| Compound | Space group | Method | Reciprocal dispersive power |
|---|---|---|---|
| HfTeO5 | C2/c | ML-r2SCAN shifted to the HSE06 gap | 39.3 |
| Cs2RuCl4F2 | I4/mmm | ML-r2SCAN+rVV10 shifted to the HSE06 gap | 24.2 |
| N8H8Br2O4Te | P-1 | ML-r2SCAN+rVV10 shifted to the HSE06 gap | 19.9 |
| Ba4Sn3O10 | C2/m | ML-r2SCAN shifted to the HSE06 gap | 32.4 |
| Ba2Ca3La2Sn3F22 | P-3m1 | ML-r2SCAN shifted to the HSE06 gap | 37.7 |
| KMnInBr4 | P21/m | ML-r2SCAN+U+rVV10 shifted to the HSE06 gap | 17.6 |
| FrAu2O4 | Cmmm | ML-r2SCAN+rVV10 with independent particles and HSE06's gap | 10.5 |
| SrB2Sb2O9 | C2/c | ML-r2SCAN shifted to the HSE06 gap | 51.6 |
| Ga(ClO3)3 | P63 | ML-r2SCAN shifted to the HSE06 gap | 47.4 |
| tin(IV) fluoride (SnF4) | I41/a | ML-r2SCAN+U shifted to the HSE06 gap | 65 |
| KTlGeTe5 | R3 | ML-r2SCAN shifted to the HSE06 gap | 5.14 |
| Rb2MgZnCo2H12 | P312 | ML-r2SCAN shifted to the HSE06 gap | 29.8 |
| CaNi2F6 | Fddd | ML-r2SCAN shifted to the HSE06 gap | 78 |
| C14H20N4Au | P21 | ML-r2SCAN+rVV10 shifted to the HSE06 gap | 23.1 |
| Zn2H6RuC4O3F8 | P2/c | ML-r2SCAN+rVV10 shifted to the HSE06 gap | 47.0 |
| K2Sc2O(BO3)2 | P21/c | ML-r2SCAN shifted to the HSE06 gap | 50.3 |